Estimates, from a fitted model

For each compound: ML-estimated band gap [eV]; ML-estimated thermal conductivity [W/(m K)]; ML-estimated melting point [K]; ML-estimated bulk modulus K [GPa]
EuAl2Te4, 1.87 1.1 1288 27.1
K3GdAl2Te6, 2.15 0.70 1127 19.2
Na0.97K0.03GaS2 (I4/mcm), 3.62 2.4 1121 34.1
Dy4InSbS9, 2.02 0.72 1480 67
RbAgCl2, 4.09 0.57 709 24.3
Ca5As0.01Sb2.99, 1.00 1.6 1705 40.2
CsDySe2, 2.99 1.6 1726 39.2
BHoS3, 2.80 1.9 1397 70